Machine-learning estimates, not calculations

TiAl3 (112) grown on Nb3Te (100) / ML-predicted r²SCAN+rVV10 / work of separation: 3.47 J/m²
Sn (110) grown on ThGe (100) / ML-predicted r²SCAN+rVV10 / work of separation: 1.52 J/m²
Pt2Si (101) grown on Nb2AlC (0001) / ML-predicted r²SCAN+rVV10 / work of separation: 4.26 J/m²
Pn-3m Cu2O(110) on I4/mmm Ba3In2O6(001) / ML-predicted r²SCAN+rVV10 / work of separation: 1.61 J/m²
Pnma BaCu2S2(101) on F-43m AlAs(111)B / ML-predicted r²SCAN+rVV10 / work of separation: 1.21 J/m²
Pm-3m YZn(100) on Pm-3m PdCu3(110) / ML-predicted r²SCAN+rVV10 / work of separation: 4.05 J/m²
Y2C (0001) grown on NbRh3 (110) / ML-predicted r²SCAN+rVV10 / work of separation: 3.67 J/m²
Pd (111) grown on RbHoS2 (10-11) / ML-predicted r²SCAN+rVV10 (remark: this method failed a lab check: work of separation) / work of separation: 1.2 J/m²
RhSi (111) grown on MoP (10-11) / ML-predicted r²SCAN+rVV10 / work of separation: 3.5 J/m²
Cmcm TiSi2(001) on P21/c HfO2(10-1) / ML-predicted r²SCAN+rVV10 (remark: this method failed a lab check: work of separation) / work of separation: 1.34 J/m²
PdSi (101) grown on Sr2Si (001) / ML-predicted r²SCAN+rVV10 (remark: this method failed a lab check: work of separation) / work of separation: 1.71 J/m²
Pm-3m Ti3InN(100) on R32 Ni3Se2(10-11) / ML-predicted r²SCAN+rVV10 / work of separation: 2.96 J/m²
P63/mmc Mg(0001) on C2/m BiSe2(10-1) / ML-predicted r²SCAN+rVV10 (remark: this method failed a lab check: work of separation) / work of separation: 1.38 J/m²
Fd-3m MgCu2(110) on Fm-3m Pb(100) / ML-predicted r²SCAN+rVV10 / work of separation: 1.9 J/m²
VN (100) grown on IrP3 (100) / ML-predicted r²SCAN+rVV10 (remark: this method failed a lab check: work of separation) / work of separation: 1.25 J/m²
WC (10-10) grown on YGe (111) / ML-predicted r²SCAN+rVV10 / work of separation: 2.9 J/m²